Neither calculated nor measured, every value below is a machine-learned model's estimate of what the named method would find. Some random noise has been added.

The ML-estimated r2SCAN+rVV10 impurity-modified work of separation for ζ-Fe2N-type Mo2C(111) coated with Pb(001), with C at a dose of 4.1e14 cm^-2 at the boundary (remark: this method has passed no lab check, and failed one on pairs that react) is 1.8 J/m2.
ML-estimated HSE06 | the Na-on-Cu substitution paired with an interstitial Al atom at nearest-neighbour distance in cuprite Cu2O | neutral binding energy (referenced to the two isolated neutral defects, positive if pairing is favoured) | 1.4 eV
Question: For a single Be atom replacing Si adjacent to the Co_i defect in SiGe, ordered as zinc blende (the real alloy is random) (remark: all defects neutral), what is the defect-pair binding energy in ML-estimated HSE06? Answer: 1.65 eV.
Result for an interface holding S at a coverage of 1/2 ML between W(110) and MoSi2(101) (molybdenum disilicide structure) (remark: not checked against measurements), ML-estimated r2SCAN level, impurity-modified work of separation: 0.8 J/m2.
The ML-estimated r2SCAN data give the work of separation (relaxed, with the impurity staying on whichever surface gives the lower energy) for TiSi(210) (FeB structure) coated with CuAu(101), with 0.59 ML of O at the boundary (remark: not checked against measurements) as about 0.3 J/m2.
The predicted relaxed work of separation (impurity left on the energetically preferred surface) for a layer of Cr(110) on a substrate of N-ended antiperovskite-type Ti3AlN(001) with O impurities at 9.9e14 cm⁻² sandwiched between them (remark: not checked against measurements), using ML-estimated r2SCAN, is 2.4 J/m².
The short answer is that the ML-estimated HSE06 total complex binding energy (summed formation energies of the neutral constituents minus that of the neutral cluster) for a dopant-vacancy complex of composition P3AsV in silicon is 7.0 eV.
For the first-neighbour pair formed by Re substituting for Ge and Ni at a site normally held by Si in SiGe, ordered as zinc blende (the real alloy is random) (remark: all defects neutral), the ML-estimated HSE06 defect-defect binding energy is 0.83 eV.
Applied to an extra Li atom between lattice sites trapped by the dopant-decorated vacancy TeV in Si (Fd-3m), ML-estimated HSE06 gives the trap binding energy (last interstitial only, all species neutral, positive if trapped) as about 1.15 eV.
In the ML-estimated HSE06 description of the Cl_i defect held at the GeV cluster in Si (Fd-3m), the interstitial detachment energy (cost of moving the added interstitial far from the cluster, all species neutral) is 3.5 eV.
The ML-estimated r2SCAN prediction for the interfacial work of separation (both surfaces relaxed, impurity retained by the one that binds it more strongly) of a layer of Cu(111) on a substrate of lithium niobate-type LiTaO3(10-10) with 1.1e15 atoms/cm² of Cl sandwiched between them (remark: not checked against measurements) is 0.11 J/m².
Based on ML-estimated r2SCAN, the relaxed work of adhesion for the Ru(0001)/CdF2(111) (fluorite structure) stack with 3.4 atoms of Cl per square nanometre between the layers (remark: not checked against measurements) is estimated at about 0.2 J/m².
In the ML-estimated r2SCAN description of the Ag(111)-on-TiSi2(111) (C49 structure) interface carrying 4.9e14 O atoms per square centimetre (remark: not checked against measurements), the relaxed work of separation (impurity left on the energetically preferred surface) is about 0.98 J/m².
For interstitial N at the AuGa/Ge(110) interface (remark: an idealized interface), we find the ML-estimated r2SCAN segregation energy per atom (most stable interface position minus a position inside the semiconductor) to be -2.7 eV.
The entry for Mo-ended SrMoO3(001) (cubic perovskite structure) covered first with 7.6 atoms of C per square nanometre and then with In(101) (remark: this method has passed no lab check, and failed one on pairs that react) records the ML-estimated r2SCAN+rVV10 relaxed work of separation (cost per unit area of detaching the film, with the impurity on the more favourable face) as 0.77 J/m2.
The ML-estimated HSE06 number for the pair binding energy (neutral charge states, negative if unbound) of N occupying one Ge site in the first coordination shell of an interstitial Fe atom in SiGe (F-43m) is about 2.2 eV.
Estimated dopant segregation energy (best interface site relative to the semiconductor interior, negative if the interface is preferred) for interstitial Pt at the interface of Lu5Si3 on Ge(001) (remark: an idealized interface) (ML-estimated r2SCAN): -3.7 eV.
